Estimated by a model fitted to DFT

Crystal, Theory, Remark, Work of interfacial separation per unit area [J m-2]
CoAl(110)/TiO2-terminated SrTiO3(001) (cubic perovskite structure) stack, ML-predicted r²SCAN+rVV10, this method failed a lab check: a work of adhesion's change between two substrates, 1.5